Predictions of a model fitted to DFT for real and hypothetical materials.

According to ML-DFT-r2SCAN, a dilute Sr solute in Cu [I41/amd] has a heat of solution from its element of 2.63 eV. At the ML-r²SCAN+rVV10 level, the iron(110)/magnesium heptaboride (011) interface (remark: this method failed a lab check) shows a work of separation of 3.97 J/m². At the ML-DFT-r2SCAN level, Ca4SiSn4PbO12 [#2] (calculated at 300 K) shows an isotopically pure lattice thermal conductivity of 1.56 W/(m K). At the ML-r²SCAN+rVV10 with HSE06 band edges level, magnesium germanide (111)/BaAu2As4(011) [Fddd] shows a valence offset (film less substrate) of 0.14 eV.